Compound & Space group & Method & Refractive index at 589 nm \\
\hline
Ge$_6$Rb$_4$Se$_{18}$Th$_2$ & #2 & ML-r2SCAN+rVV10 shifted to the HSE06 gap & 2.6 \\
LuNp$_3$Rb$_4$S$_8$ & #166 & ML-r2SCAN+rVV10 shifted to the HSE06 gap & 2.6 \\